SrSe (space group Fm-3m), interstitial Li by ML-HSE06 (remark: further charges may be stable) → charge-state transition level (+/0) under the CBM 0.0 eV
grossite CaAl4O7, yttrium dopant on a calcium site by ML-r2SCAN with HSE06 band edges (remark: further charges may be stable) → charge-state transition level (+/0) under the CBM 0.1 eV